Estimated by a model fitted to DFT

Task: estimate the surrogate r²SCAN+rVV10 result for a RuB2(001)/Pd2Ge(11-21) junction.
Answer: ideal work of separation 3.34 J/m^2

Q: What does surrogate r²SCAN+rVV10 give for P6/mmm VB2(10-11) on Pmmn RuB2(110)?
A: The ideal work of separation is 3.93 J/m^2.

Task: estimate the surrogate r²SCAN+rVV10 result for P4/mmm CuAu(110) on Fm-3m Cu(111).
Answer: ideal work of separation 2.98 J/m^2

Task: estimate the surrogate r²SCAN+rVV10 result for P4/nmm LaCuOSe(101) on Fm-3m CaS(100).
Answer: ideal work of separation 0.8 J/m^2

Q: What does surrogate r²SCAN+rVV10 give for an YAg(110)/Ti2Se(100) junction?
A: The ideal work of separation is 2.25 J/m^2.

Q: What does surrogate r²SCAN+rVV10 give for Fm-3m LiI(110) on R3m GeTe(11-20)?
A: The ideal work of separation is 0.49 J/m^2.

Q: What does surrogate r²SCAN+rVV10 give for a Bi4Se3(0001)/Ir3Si4(100) junction?
A: The ideal work of separation is 1.14 J/m^2.

Q: What does surrogate r²SCAN+rVV10 give for P42/mnm IrO2(100) on Fm-3m PaN(100)?
A: The ideal work of separation is 5.23 J/m^2.

Q: What does surrogate r²SCAN+rVV10 give for a Ti6O(0001)/YCo5(11-21) junction?
A: The ideal work of separation is 4.53 J/m^2.

Task: estimate the surrogate r²SCAN+rVV10 result for an Ir2Si(010)/MgS(100) junction (remark: this method failed a lab check: work of separation).
Answer: ideal work of separation 0.99 J/m^2

Task: estimate the surrogate r²SCAN+rVV10 result for a ZrIr3(100)/CaSe(100) junction (remark: this method failed a lab check: work of separation).
Answer: ideal work of separation 1.69 J/m^2

Q: What does surrogate r²SCAN+rVV10 give for C2/m CoGe(001) on P63/mmc Re(10-10)?
A: The ideal work of separation is 4.54 J/m^2.